Estimates for ideal, clean interfaces

Th (100) on hexagonal MoS2 (0001) | ML-estimated r²SCAN+rVV10 (remark: this method failed a lab check: work of separation) | work per unit area to separate the interface into two free surfaces: 1.32 J/m^2
Pm-3m NbO(100) on Im-3m Ra(110) | ML-estimated r²SCAN+rVV10 | work per unit area to separate the interface into two free surfaces: 1.47 J/m^2